# A fitted model's guesses

Calculations on the In(101)/LaInO3(001) interface with ML-r2SCAN+rVV10 with HSE06 band edges yield a barrier height ΦBn of 1.4 eV.
With ML-r2SCAN+rVV10 with HSE06 band edges, we obtain for Ti(0001) on InTaO4(010) (wolframite structure) a barrier height ΦBn of 1.1 eV.
With ML-r2SCAN+rVV10 with HSE06 band edges, we obtain for the Al3Sc(111)/TiO2-terminated SrTiO3(001) interface a barrier height ΦBn of 0.1 eV.
Calculations on the Ir(001)/Si2N2O(110) interface with ML-r2SCAN+rVV10 with HSE06 band edges yield a barrier height ΦBn of 4.4 eV.